amorphous B0.62Mg0.21Zn0.17Ox by ML-r²SCAN with HSE06's shift (remark: a learned potential made the glass; this method failed a lab check) -> predicted Tauc-plot optical bandgap 5.5 eV
amorphous Si0.57Al0.29La0.14Ox by ML-DFT (r2SCAN) (remark: a learned potential made the glass) -> predicted electronic band gap taking tail states into account 4.3 eV
amorphous Se48Ti41Al11 oxide by ML-r²SCAN+rVV10 (remark: a learned potential made the glass) -> tensile modulus 60 GPa
Cr3Te4 (space group P6_3/m), (10-10) face by ML-DFT (r2SCAN) -> surface energy 0.4 J/m2
Bi2GeO5 (space group Cmc2_1), Bi–Ge antisite pair, charge: 0 by ML-DFT (r2SCAN) -> energy cost of swapping two nearby atoms 1.9 eV
PbZr0.25Ge0.75O3/Sr0.5Ca0.5Hf0.75Sn0.25O3 interface, strained to SrTiO3 (001) by an ML model of a dielectric-dependent hybrid + spin-orbit coupling (remark: this method failed a lab check) -> ΔE_v (PbZr0.25Ge0.75O3 relative to Sr0.5Ca0.5Hf0.75Sn0.25O3) 1.3 eV
BaCaScMnS5 (space group C2), Ba vacancy by ML-hybrid DFT (HSE06) (remark: further charges may be stable) -> (−/0) thermodynamic transition level above the valence band edge 0.3 eV
Ti5CuSb3 (space group P6_3/mcm), (10-10) face by ML-RPBE -> H adsorption energy (RPBE) -1.0 eV
Ba0.5Pb0.5ZrO3/LaAl0.25Sc0.75O3 interface, strained to Ba0.5Sr0.5Zr0.75Sn0.25O3 (001) by an ML model of a dielectric-dependent hybrid + spin-orbit coupling (remark: this method failed a lab check) -> ΔE_c (LaAl0.25Sc0.75O3 relative to Ba0.5Pb0.5ZrO3) 1.4 eV
two-layer V2O5 slab by ML-r²SCAN+rVV10 (remark: this method failed a lab check) -> work of separation 0.43 J/m2
YMgAl2 (space group Cm) by ML-DFT (r2SCAN) -> bulk modulus B_0 66 GPa
Ba5CaBi6 (space group Immm) by ML-DFT (r2SCAN) -> formation energy per atom -1.0 eV per atom
ordered Sr1.5Ca1.5Au2 (space group Amm2) by ML-DFT (r2SCAN) -> formation energy per atom -0.7 eV per atom
Ni6Zn2B (space group Fm-3m) by ML-DFT-PBEsol -> predicted E_g 0.0 eV
La3CTe (space group Pm-3m), (100) face by ML-BEEF-vdW, on RPBE's structures -> adsorption energy ΔE_H calculated with the BEEF-vdW functional -0.7 eV
baddeleyite-type ZrO2(111) covered by Cu3Au(111) by ML-r²SCAN+rVV10 (remark: this method failed a lab check) -> work of separation 0.9 J/m2